Surrogate-model predictions

Task: estimate the surrogate r2SCAN+rVV10 result for a film of hexagonal NbN(10-11) on hexagonal Ru(10-10).
Answer: separation work 4.86 J m-2

Q: What does surrogate r2SCAN+rVV10 give for a film of orthorhombic Cu2GeTe3(010) on cubic Co(111)?
A: The separation work is 1.68 J m-2.